Estimates from a network trained on simulations for real and hypothetical materials (not simulated directly)

| Crystal | Functional | Remark | Work of separation [J/m2] |
|---|---|---|---|
| P6_3/mmc CuS(0001)/Pnma CaSc2O4(001), lattice match 2 | ML-r2SCAN+rVV10 | this method failed a lab check | 0.92 |
| R-3c Cr2O3(01-12)/I-42d MgGeP2(100) | ML-r2SCAN+rVV10 | this method failed a lab check | 1.18 |
| Fm-3m PbSe(111)/I4/mmm Sr2ZnN2(001) | ML-r2SCAN+rVV10 | this method failed a lab check | 0.90 |
| P4/nmm LaOF(100) on Pm-3m NdHg(110) | ML-r2SCAN+rVV10 | this method failed a lab check | 1.46 |
| Fm-3m LiF(100) on C2/m Ga2O3(100) | ML-r2SCAN+rVV10 | this method failed a lab check | 0.74 |
| Pm-3m ZrIr3(100)/I-43d Bi4Ge3O12(110) | ML-r2SCAN+rVV10 | this method failed a lab check | 2.42 |
| Fm-3m MgO(100)/P-1 HfZrO4(001) [baddeleyite (001)], lattice match 2 | ML-r2SCAN+rVV10 | this method failed a lab check | 1.49 |
| P4/mmm NbRu(111) on R-3m SnSb2Te4(0001), fit 2 | ML-r2SCAN+rVV10 | this method failed a lab check | 2.44 |
| P21/m PbTi3O7(100) on Fm-3m Au(111) | ML-r2SCAN+rVV10 | this method failed a lab check | 0.70 |
| P-3m1 Ho2O2Se(01-11)/Fm-3m Pb(111) | ML-r2SCAN+rVV10 | this method failed a lab check | 0.61 |
| I4/mmm Pt2Si(100)/Imma SiB3(110), lattice match 2 | ML-r2SCAN+rVV10 | this method failed a lab check | 2.81 |
| P4/nmm ZrS(001)/P6/mmm BaAg5(0001) | ML-r2SCAN+rVV10 | this method failed a lab check | 0.98 |